# Values estimated by a neural network for possibly hypothetical materials

Crystal  Symmetry  Case  Method  Result
Mg2Ti7O15  P21/m  (001) surface  ML-RPBE  energy of hydrogen adsorption with the revised Perdew–Burke–Ernzerhof (RPBE) functional 0.12 eV
RuReO4(100) slab  P2, No. 3  -  an ML model of the study of adsorption in HSE06 (starting from r2SCAN+rVV10's structures)  CO adsorption energy (HSE06) -1.81 eV
La2NiY(010) slab  Cmcm, No. 63  -  ML-RPBE  energy of nitrogen adsorption with the revised Perdew–Burke–Ernzerhof (RPBE) functional -2.10 eV
Cu3Te2(001) slab  P-42_1m, No. 113  -  ML-RPBE  ΔE_ads(OOH) at the RPBE level 4.25 eV
SnCuKTe2(101) slab  Pnma, No. 62  -  ML-r²SCAN  adsorption energy E_ads of O at the r2SCAN level 0.99 eV
Ta2RuO7(110) slab  P4/mmm, No. 123  -  an ML model of the study of adsorption in HSE06 (starting from r2SCAN's structures)  energy of sulfur adsorption with the Heyd–Scuseria–Ernzerhof (HSE06) functional 0.17 eV
Ni8Mn(301) slab  I4/mmm, No. 139  -  ML-r²SCAN  adsorption energy E_ads of H at the r2SCAN level -0.68 eV
Zn5CuCa6(001) slab  Cmmm, No. 65  -  ML-r²SCAN  adsorption energy E_ads of F at the r2SCAN level -2.79 eV
Mo4Ge2CSn(10-10) slab  P-3m1, No. 164  -  ML-r²SCAN  adsorption energy E_ads of F at the r2SCAN level -1.13 eV
Ge5Cu24(001) slab  P-1, No. 2  -  ML-RPBE  ΔE_ads(OH) at the RPBE level 0.25 eV
Cu4SrAs3(102) slab  P4/mmm, No. 123  -  ML-r²SCAN  DFT-r2SCAN NH3 adsorption energy -0.80 eV
Sn4PdCo(110) slab  P4/mmm, No. 123  -  ML-r²SCAN  adsorption energy E_ads of O at the r2SCAN level 0.52 eV
Ba9Ir2  Im-3  (100) surface  ML-RPBE  ΔE_ads(OH) at the RPBE level -1.96 eV
Ir13Sr3B2(0001) slab  P6/mmm, No. 191  -  ML-RPBE  ΔE_ads(OH) at the RPBE level -0.49 eV
BiMo3(210) slab  Pm-3n, No. 223  -  ML-RPBE  ΔE_ads(CH3) at the RPBE level 0.33 eV
SnBS(001) slab  P4/nmm, No. 129  -  ML-r²SCAN  DFT-r2SCAN NH3 adsorption energy -0.42 eV
CoRuAs6  C2/m  (40-3) surface  ML-r²SCAN  adsorption energy E_ads of F at the r2SCAN level -0.38 eV
MgPt4P2  P42/mnm  (211) surface  ML-RPBE  energy of hydrogen adsorption with the revised Perdew–Burke–Ernzerhof (RPBE) functional -0.26 eV
Ir21Ag12Pt2Pd(0001) slab  P-3m1, No. 164  -  ML-r²SCAN  DFT-r2SCAN CO adsorption energy -0.83 eV
Rh4Ge3P  R3  (01-12) surface  ML-r²SCAN  adsorption energy E_ads of H at the r2SCAN level -0.19 eV
Cu2YSi2(001) slab  P4/nmm, No. 129  -  ML-RPBE  ΔE_ads(CO) at the RPBE level -1.04 eV
Co3Si5P(01-12) slab  P-3m1, No. 164  -  ML-RPBE  energy of hydrogen adsorption with the revised Perdew–Burke–Ernzerhof (RPBE) functional -0.37 eV
Zn3Pd2Al  Fd-3m  (111) surface  ML-r²SCAN  adsorption energy E_ads of H at the r2SCAN level -0.25 eV
PbTiHfCa5S12(02-3) slab  P-1, No. 2  -  an ML model of the study of adsorption in HSE06+D4 (starting from r2SCAN+rVV10's structures)  HSE06-D4 E_ad of S -0.10 eV